Neural-network predictions for possibly hypothetical materials (not simulated directly).

Within ML-r2SCAN meta-GGA, the (10-10) surface plane of Cu$_6$Mo [R-3, #148] is found to have a work function of 4.62 eV.

Within ML-r2SCAN meta-GGA, the (001) surface plane of CoRh$_5$Ir$_2$ [I4/mmm, #139] is found to have a surface energy of 2.60 J/m^2.

Interstitial H in Sr2OsN4 [P21/m] was studied in ML-r2SCAN meta-GGA (remark: further charges may be stable), where its (+/0) defect level above the top of the valence band equals 2.12 eV.

Within ML-r2SCAN meta-GGA, crystalline Nb$_3$Ru/a-ZrO$_2$, with 2 O/nm² at the interface (remark: a learned potential made the glass; this method failed a lab check) is found to have an effective workfunction Φ$_{eff}$ of 3.84 eV.

Se on As's site in MgAs4 [P41212] was studied in ML-r²SCAN with HSE06 band edges (remark: further charges may be stable), where its (+/0) defect level above the top of the valence band equals 1.09 eV.

Within ML-r2SCAN meta-GGA, Ta$_3$Al/a-SiO$_2$ (remark: a learned potential made the glass) is found to have an unrelaxed W$_{ad}$ of 1.64 J/m^2.

Within an ML model of the study of adsorption in HSE06 (starting from r²SCAN's structures), the (10-11) surface plane of TiNbGa$_2$Hg$_3$Ir$_6$ [P-3, #147] is found to have an OH adsorption energy (HSE06) of -0.72 eV.

Within ML-RPBE, the (10-12) surface of CaPdP [P63/mmc] is found to have a hydrogen adsorption energy calculated with the RPBE functional of -0.16 eV.

a GeTe(100) (Fm-3m)/IrO$_2$(110) (P4$_2$/mnm) stack was studied in ML-r²SCAN+rVV10 (remark: this method failed a lab check), where its work of separation W$_{sep}$ equals 2.04 J/m^2.

LiBaScS$_3$ [Cmcm, #63] was studied in ML-r²SCANh (remark: without LO-TO splitting), where its ω$_{max}$(Γ) equals 422 cm⁻¹.

Rb$_3$NaLiI$_5$ [Pnma, #62] was studied in ML-HSE06 hybrid DFT, where its predicted electronic band gap equals 4.73 eV.

melt-quenched amorphous Al$_2$O$_3$–SiO$_2$–HfO$_2$ (38.9 mol% Al$_2$O$_3$, 40.3 mol% SiO$_2$, 20.8 mol% HfO$_2$) was studied in ML-r²SCAN+rVV10 (remark: a learned potential made the glass), where its volumetric mass density equals 3.98 g/cm³.